Surrogate-model predictions

Within surrogate r²SCAN+rVV10, cubic Si (110) with a chalcopyrite CaGeN2 (110) overlayer is found to have an ideal work of separation of 2.04 J/m^2.
Within surrogate r²SCAN+rVV10, tetragonal CuAl2 (110) with a CsCl-type LiTl (100) overlayer is found to have an ideal work of separation of 1.52 J/m^2.
Within surrogate r²SCAN+rVV10, tetragonal AgInS2 (101) with a rhombohedral HgIn (01-12) overlayer (remark: this method failed a lab check: work of separation) is found to have an ideal work of separation of 0.83 J/m^2.
Within surrogate r²SCAN+rVV10, P63/mmc Cd(0001) on Pm-3m Ti3AlN(111) is found to have an ideal work of separation of 2.2 J/m^2.